Surrogate-model predictions

According to ML-estimated r2SCAN+rVV10, ZrB₂ (101̄1) (P6/mmm) deposited on BaSnF₆ (011̄2) (R3̄) (remark: this method failed a lab check: work of separation) has a work of separation of 1.54 J/m².